Estimates, from a fitted model

# ML-estimated melting point [kelvin]; ML-estimated formation enthalpy per atom [eV per atom]; ML-estimated thermal conductivity [W/(cm K)]; ML-estimated polycrystalline bulk modulus [GPa]; ML-estimated mean atomic volume [Å³]
Cs0.77Rb1.23 is 328 -0.05 0.24 2.30 98.7
CsBaF3 is 1282 -3.6 0.015 36.6 23.5
CdBiCl5 is 649 -1.1 0.0054 20.6 27.3
K4Hf3Te14 is 1108 -0.8 0.009 24.9 33.9
HoS0.9801Cl0.0099O0.006 is 2544 -2.3 0.28 99 20.2
MgGe3I8 is 589 -0.49 0.0063 18.8 35.9
PtCu2 is 1437 -0.12 1.7 188 12.94
Cl4Sn is 290 -1.1 0.013 8.1 31.7
Be2.99Tm0.01As2 is 1735 -0.27 0.13 82 14.26
GaSb0.02As0.98 is 1417 -0.40 0.23 73 22.8
K0.3Na0.7TcO4 [I41/a, tetragonal] is 744 -1.7 0.021 24.0 15.28
RbAgCl2 [Cmcm, orthorhombic] is 700 -1.4 0.0054 23.4 27.6
Li3Ca5 is 676 -0.04 0.60 15.9 35.7
Na3La2HoO2F8 is 1419 -3.8 0.016 78 13.98
RbCu2Br3 is 608 -1.0 0.0038 15.9 28.4
Si2Au [P6/mmm, hexagonal] is 1039 0.01 0.30 120 17.21